Estimates, from a fitted model

For each compound: ML-estimated volume per atom [Å³/atom]; ML-estimated formation enthalpy [eV atom⁻¹]
B6Cl2H4MnN2 (Pnma) | 12.3, -0.61
MnGaAu | 16.4, -0.25
Ni3Se2WO10 (P212121) | 11.9, -1.36
Ga5SbS4F4 | 19.7, -1.58
PbPd4Br2O4 | 17.8, -0.66
Ba3IrRh2O9 | 13.8, -1.91
Si(PBr6)Br | 34, -0.66
Zr3P4 | 17.5, -1.33
ErMn5 | 15.3, -0.12
Co2Cu2H12O15P2 | 8.9, -1.39
Cs2Ba3Ge4O14 (P212121) | 18.2, -2.39
BaY2Ti2O7F2 | 13.2, -3.70
Cd3As2Se8 | 27, -0.34
Li2Cd3Ge3O10 | 12.6, -1.85
ZrNi2Ge2 | 14.6, -0.64
AlH7B3O2 | 10.7, -0.75